{"formula": "La₃MoO₇", "sg": "No. 31", "xc": "ML-r²SCAN+U", "modulus of rigidity [GPa]": 51}
{"formula": "SrIn₂As₂", "sg": "No. 166", "case": "Sr and In on each other's sites, charge: 0", "xc": "ML-r2SCAN", "formation energy of a close antisite pair [eV]": 2.21}